Estimates, from a fitted model

# ML-estimated highest optical phonon frequency [cm⁻¹]; ML-estimated thermal conductivity [W/(m K)]; ML-estimated Debye temperature Θ_D [kelvins]; ML-estimated bulk modulus [GPa]; ML-estimated shear modulus [gigapascals]
Zn0.63Fe0.37S | 358 3.70 307 66 28.6
Mg5P3H | 759 3.93 480 56 37.0
NiTeS4 | 436 2.34 256 31 22.2
TlCdI0.06Cl2.94 | 237 0.433 157 23 10.9
PrNdCr2O6 | 714 3.51 521 190 102
KCuH2C3O7 | 2596 1.75 321 25 13.4
Co2P3Cl | 476 8.0 524 120 86
K2MgGeO4 | 800 2.57 391 59 26.7
GdHo3As4O16 | 890 6.7 420 140 56
Mg11C2N10 | 1906 5.6 556 90 41.2
AgSb2S4IrO9 | 915 1.47 248 36 19.9
Rb4IrI2Cl6 | 297 0.458 132 15 6.6
LuFe3(BO3)4 (#155) | 1316 6.6 549 180 64
Sm2CuIrO6 | 646 3.34 359 170 53
GdSc3B4O12 | 1320 6.2 593 160 63
Cr0.6Re0.4O2 (#136) | 794 12.2 595 220 110
HgNi2O4 | 628 3.83 287 160 36.6
Rb2WF6 | 599 1.71 217 26 13.8
La2PCl3 | 281 1.23 252 48 22.0
Li2Ni(WS4)2 | 499 1.83 259 42 21.7
Ba2Mn2CuWO13 | 969 1.65 290 60 27.2
CaIr0.2Pt0.8O3 (#63) | 678 5.0 381 160 66
ErLaTe3 | 166 0.90 190 51 24.1
Sb3SiP3S14 | 648 1.21 221 20 11.8